* hexagonal Ca₃Ag₃Au₂ (P-62m, hexagonal): ML-DFT-r2SCAN average volume per atom 23.4 A^3/atom